Machine-learning estimates, not calculations

Ge in Fd-3m, Si_int carrying total charge +1, diamond-cubic | ML-predicted r2SCAN | activation energy for migration 0.68 eV